- Cu1 Lu2 O4 [P-3m1]: ML-r2SCAN estimated electronic band gap 0.58 eV
- Al2AsP [I-42d], neutral P vacancy, P-rich: ML-r2SCAN+rVV10 formation energy 4.69 eV
- Ba4 Br9 F9 Na6 Sn2 [P21/c]: ML-DD-r2SCANH with spin-orbit coupling estimated electronic band gap 5.42 eV
- glassy Fe47Co36P17: ML-r2SCAN (remark: a learned potential made the glass) formation energy -0.09 eV atom⁻¹
- Al3 Ca3 Nb1 O14 Se2 [P321], N_Se center: ML-r2SCAN with HSE06 band edges (remark: further charges may be stable) charge-state transition level (0/+) referenced to the VBM 1.30 eV
- amorphous SiO2/HfO2 with an oxide layer of 75% Ba and 25% Pb: ML-r2SCAN (remark: a learned potential made the glass; this method failed a lab check; the HfO2 is largely crystalline) Vt shift -1.317 V
- Cs1 Cu1 La2 Se3 Te1 [Cmcm], neutral V_Te center, under tellurium-rich conditions: ML-r2SCAN+rVV10 formation energy 4.20 eV
- Fe2 Ni5 Pt1 [I4/mmm]: ML-r2SCAN incompressibility 215 GPa
- Al2O3-Nb2O5-SiO2 glass (molar ratio 54.1:29.4:16.5): ML-r2SCAN (remark: a learned potential made the glass) static k value 11.7
- I4/mmm Ca4Bi2O(001) with a Fm-3m TbAs(100) overlayer: ML-r2SCAN+rVV10 with HSE06 band edges (remark: this method failed a lab check; 4f levels left out) electron barrier height 1.14 eV
- MgPtAu3ScO6 [P6322], Pt and Mg on each other's sites, charge: 0: ML-r2SCAN defect formation energy E_form of a closely spaced antisite pair 1.94 eV
- Fe1 La1 Se6 Te1 [P-31c]: ML-r2SCAN+U incompressibility 44.9 GPa